Surrogate-model predictions

Compound; Theory; Remark; Separation work [J m⁻²]
I4/mmm K2UO4(001) on R-3m Ba3Nb2O8(0001); ML-estimated r2SCAN+rVV10; -; 0.51
tetragonal AcOCl(001) covered by trigonal Ni2In3(10-10); ML-estimated r2SCAN+rVV10; this method failed a lab check: work of separation; 0.36